Surrogate-model predictions for materials that may not exist (not first-principles results):

La2Pd6GaAs (R-3m, No. 166) by ML-DFT-r2SCAN => R at λ = 550 nm 50.4 %
Ba10Ca2Ga5Pt5O16 (P3m1, No. 156) by ML-DFT-r2SCAN => estimated band gap including spin-orbit coupling 0.02 eV
boron oxide (Ia-3, No. 206), at T = 300 K by ML-DFT-r2SCAN => frequency at 50% cumulative lattice thermal conductivity 78.0 cm-1
CrGe53 (Cmmm, No. 65) by ML-DFT-HSE06 => birefringence δ 0.044
Hf3Mn2Pd (P4/mmm, No. 123) by ML-DFT-r2SCAN => speed of longitudinal sound waves 4.66 km s⁻¹
Au2ZnSiSe4 (Pmn21, No. 31) by ML-r2SCAN+SOC => SOC-induced conduction-band spin splitting 0.2 meV
Ba6Ca2Zn (Fmmm, No. 69) by ML-DFT-r2SCAN => ρ0λ along the best axis 32.3 ×10⁻¹⁶ Ω m²
Nb4Fe4Si7 (I4/mmm, No. 139) by ML-DFT-r2SCAN => ħω_p (max) 2.25 eV